# Predictions of a model fitted to DFT for known or invented materials

Formula & Symmetry & Functional & Remark & Result \\
\hline
Cu(001) on LaOBr(001) (matlockite structure) & - & ML-r2SCAN+rVV10 with HSE06 band edges & - & Schottky barrier to the conduction band 1.31 eV \\
Ag2ZnGeSe4 & I222 & ML-HSE & - & estimated band gap E_g 0.85 eV \\
calcium indium nickel germanide (CaInNi2Ge) & Fdd2 & ML-r²SCAN & - & estimated band gap E_g 0.00 eV \\
crystalline Ta3HfN4 on amorphous HfO2 & - & ML-r²SCAN & a learned potential made the glass; this method failed a lab check & EWF 4.45 eV \\